Estimated by a model fitted to DFT

Calculations on a Ti2GaN (10-11) [P63/mmc]/Ti3SiC2 (0001) [P63/mmc] stack with ML-predicted r2SCAN+rVV10 yield an interfacial work of separation of 4.02 J m⁻².
With ML-predicted r2SCAN+rVV10, we obtain for P42/mnm V8N(100) on I4/mmm SrGa4(112) an interfacial work of separation of 3.24 J m⁻².
With ML-predicted r2SCAN+rVV10, we obtain for a NbAu2 (10-10) [P6/mmm]/IrO2 (100) [P42/mnm] stack an interfacial work of separation of 5.56 J m⁻².
Calculations on Fm-3m TaC(100) on Pn-3m Cu2O(110) with ML-predicted r2SCAN+rVV10 (remark: this method failed a lab check: work of separation) yield an interfacial work of separation of 1.73 J m⁻².
With ML-predicted r2SCAN+rVV10, we obtain for a Cu (100) [Fm-3m]/Sc2S3 (001) [Fddd] stack (remark: this method failed a lab check: work of separation) an interfacial work of separation of 1.3 J m⁻².
With ML-predicted r2SCAN+rVV10, we obtain for an Ir2Si (001) [Pnma]/NbAs (001) [I41md] stack an interfacial work of separation of 4.46 J m⁻².
Calculations on a Mg (0001) [P63/mmc]/ThS2 (001) [Pnma] stack with ML-predicted r2SCAN+rVV10 (remark: this method failed a lab check: work of separation) yield an interfacial work of separation of 0.84 J m⁻².
Calculations on the CuAl2-structured Mo2B (101)–Rh (001) interface with ML-predicted r2SCAN+rVV10 (remark: this method has passed no lab check, and failed one on pairs that react) yield an interfacial work of separation of 5.65 J m⁻².
With ML-predicted r2SCAN+rVV10, we obtain for a Mo (111) [Im-3m]/Sc5Ge3 (0001) [P63/mcm] stack an interfacial work of separation of 4.01 J m⁻².
With ML-predicted r2SCAN+rVV10, we obtain for a NdPdBi (110) [F-43m]/AlAs (110) [F-43m] stack an interfacial work of separation of 1.14 J m⁻².
With ML-predicted r2SCAN+rVV10, we obtain for a NbAu2 (10-11) [P6/mmm]/Mg2Sn (110) [Fm-3m] stack (remark: this method failed a lab check: work of separation) an interfacial work of separation of 2.14 J m⁻².
Calculations on I4/m Hf5Te4(110) on P63/mmc Zn(0001) with ML-predicted r2SCAN+rVV10 yield an interfacial work of separation of 1.03 J m⁻².
With ML-predicted r2SCAN+rVV10, we obtain for a ZnSe (110) [F-43m]/PbTe (110) [Fm-3m] stack an interfacial work of separation of 0.36 J m⁻².
With ML-predicted r2SCAN+rVV10, we obtain for Fm-3m Pd(100) on P6/mmm ZrB2(10-11) an interfacial work of separation of 4.15 J m⁻².
Calculations on a Fe (110) [Im-3m]/AgBr (100) [Fm-3m] stack with ML-predicted r2SCAN+rVV10 (remark: this method failed a lab check: work of separation) yield an interfacial work of separation of 1.37 J m⁻².
Calculations on a Th (110) [Fm-3m]/SrCO3 (001) [Pnma] stack with ML-predicted r2SCAN+rVV10 (remark: this method failed a lab check: work of separation) yield an interfacial work of separation of 1.31 J m⁻².
Calculations on a LaGa2 (0001) [P6/mmm]/LaZn (100) [Pm-3m] stack with ML-predicted r2SCAN+rVV10 yield an interfacial work of separation of 2.76 J m⁻².
Calculations on a BeAl2O4 (100) [Pnma]/MnO2 (101) [P42/mnm] stack with ML-predicted r2SCAN+rVV10 yield an interfacial work of separation of 2.84 J m⁻².
Calculations on the C40-structured NbSi2 (11−21)–Na (110) interface with ML-predicted r2SCAN+rVV10 (remark: this method has passed no lab check, and failed one on pairs that react) yield an interfacial work of separation of 1.31 J m⁻².
Calculations on a TiRe (100) [Pm-3m]/NaInS2 (10-14) [R-3m] stack with ML-predicted r2SCAN+rVV10 (remark: this method failed a lab check: work of separation) yield an interfacial work of separation of 2.16 J m⁻².
Calculations on a NiTe2 (0001) [P-3m1]/YOF (0001) [R-3m] stack with ML-predicted r2SCAN+rVV10 (remark: this method failed a lab check: work of separation) yield an interfacial work of separation of 0.34 J m⁻².
With ML-predicted r2SCAN+rVV10, we obtain for a TaN (10-10) [P-6m2]/HfN (100) [Fm-3m] stack an interfacial work of separation of 2.55 J m⁻².
With ML-predicted r2SCAN+rVV10, we obtain for a ScPd3 (111) [Pm-3m]/SnO2 (101) [P42/mnm] stack (remark: this method failed a lab check: work of separation) an interfacial work of separation of 2.46 J m⁻².
Calculations on a Th (100) [Fm-3m]/NbTe2 (20-1) [C2/m] stack with ML-predicted r2SCAN+rVV10 yield an interfacial work of separation of 1.84 J m⁻².
Calculations on the Ti-terminated Mn5Si3-structured Ti5Si3 (0001)–Os (0001) interface with ML-predicted r2SCAN+rVV10 (remark: this method has passed no lab check, and failed one on pairs that react) yield an interfacial work of separation of 4.37 J m⁻².
With ML-predicted r2SCAN+rVV10, we obtain for Co(0001) on GeO2(0001) (quartz structure) (remark: this method failed a lab check: a work of adhesion's change between two substrates) an interfacial work of separation of 0.34 J m⁻².
Calculations on a Ru (0001) [P63/mmc]/Pt3Si (11-1) [C2/m] stack with ML-predicted r2SCAN+rVV10 yield an interfacial work of separation of 4.66 J m⁻².
Calculations on a FeNi3 (111) [Pm-3m]/Ni3Si (111) [Pm-3m] stack with ML-predicted r2SCAN+rVV10 yield an interfacial work of separation of 4.99 J m⁻².
Calculations on a TiAl3 (001) [I4/mmm]/HoTe (100) [Fm-3m] stack with ML-predicted r2SCAN+rVV10 yield an interfacial work of separation of 1.62 J m⁻².
Calculations on an Ir (100) [Fm-3m]/PbBr2 (001) [Pnma] stack with ML-predicted r2SCAN+rVV10 (remark: this method failed a lab check: work of separation) yield an interfacial work of separation of 1.25 J m⁻².
Calculations on a BaSiF6 (10-10) [R-3m]/BN (100) [F-43m] stack with ML-predicted r2SCAN+rVV10 yield an interfacial work of separation of 0.55 J m⁻².
With ML-predicted r2SCAN+rVV10, we obtain for a CrCl3 (0001) [R-3]/CsF (100) [Fm-3m] stack an interfacial work of separation of 0.18 J m⁻².